Q: What does ML-r2SCAN+U give for SrNiSe2O6 (C2/c) (at 300 K)?
A: The median heat-carrier lifetime is 5.5 ps.

Task: estimate the ML-r2SCAN meta-GGA result for Ga5Sc4Sr (P4/mmm).
Answer: transverse sound velocity 2.47 km s⁻¹